Q: What does ML-r2SCAN give for Y4CoRh3 (P4/mmm, #123)?
A: The reflectance at 633 nm is 50.6 %.

Task: estimate the ML-r2SCAN result for CaCoPtSi2 (Cmme, #67).
Answer: reflectance at 633 nm 52.6 %

Q: What does ML-r2SCAN give for Ta3Ru4Sb (Pmma, #51)?
A: The reflectance at 633 nm is 53.8 %.

Task: estimate the ML-r2SCAN result for Sr3La4Y9Rh4Au12 (P3m1, #156).
Answer: reflectance at 633 nm 55.0 %

Q: What does ML-r2SCAN give for Y2Ru3Ga5 (Ibam, #72)?
A: The reflectance at 633 nm is 50.7 %.

Q: What does ML-r2SCAN give for KZr2Ge2 (Pm-3m, #221)?
A: The reflectance at 633 nm is 42.9 %.

Q: What does ML-r²SCAN+rVV10 give for CaPd2Bi2 (I4/mmm, #139)?
A: The reflectance at 633 nm is 48.2 %.

Q: What does ML-r2SCAN give for PdPtSi (Pnma, #62)?
A: The reflectance at 633 nm is 55.9 %.

Q: What does ML-r²SCAN+rVV10 give for Y8Ge3SbTe4 (R-3m)?
A: The reflectance at 633 nm is 39.2 %.

Q: What does ML-r2SCAN give for Hf4CuAu (P4/mmm)?
A: The reflectance at 633 nm is 50.4 %.

Q: What does ML-r2SCAN give for Hf3Ag2Sn (Cmmm, #65)?
A: The reflectance at 633 nm is 50.8 %.

Task: estimate the ML-r2SCAN result for Ni3RuY2 (Pmc21).
Answer: reflectance at 633 nm 59.4 %